Surrogate-model predictions

compound; symmetry; case; method; remark; result
monoclinic ZrO2; P21/c; Al on Zr's site next to Ta on Zr's site; ML-predicted DFT-HSE06; shallow levels aren't counted; (+/0) CTL below the CBM 4.5 eV
4H-silicon carbide; -; substitutional Se impurity at the Si site paired with a substitutional vanadium impurity at the Si site; surrogate DFT-HSE06; -; E_bind (neutral defects, isolated defects minus complex) 1.04 eV
monoclinic hafnia; -; Ca–N defect pair (Ca_Hf–Nᵢ); ML-predicted DFT-HSE06; -; E_bind (Fermi energy at the conduction band edge, isolated defects minus complex) -0.92 eV